Estimates, from a fitted model

Columns: ML-estimated band gap [eV]; ML-estimated formation enthalpy per atom [eV/atom]
GeH2O6Te (space group R3): 4.3 -1.34
Na4BiAs3Se7: 1.1 -0.62
PrAsSe: 0.9 -1.64
BGaS3 (space group P21/c): 3.1 -0.73
AsGdK3P: 1.0 -0.85
Al4Si3: 1.0 -0.04
AgCl6Cs2Dy: 5.0 -2.18
As2CoO2S2: 2.0 -0.78